Estimated by a model fitted to DFT

crystal  functional  interfacial work of separation [J/m^2]
tetragonal Nb5Ge3(110) on top of β-Co(100)  ML-predicted r²SCAN+rVV10  4.58
rock-salt NbN(100) on top of orthorhombic FeAl3Si2(100)  ML-predicted r²SCAN+rVV10  1.82